These calculated values have been blurred a little, so none is exact

Compound, Symmetry, Case, Method, Result
InP, -, "-1 state of As_P + V_P complex, zinc-blende", approximate r2SCAN, long-range migration barrier (in all three dimensions) 2.34 eV
TiO2, I41/amd, "Ar migration by the interstitial mechanism, anatase, charge 0", approximate HSE06, migration barrier (in all three dimensions) 0.47 eV
GaN, -, "interstitial Al with charge +1, wurtzite", approximate HSE06, long-range migration barrier (within the (0 0 1) plane) 0.63 eV
SnO2, P42/mnm, "N migration by the interstitial mechanism, rutile, charge +3", approximate r2SCAN, long-range migration barrier (along [0 0 1]) 0.77 eV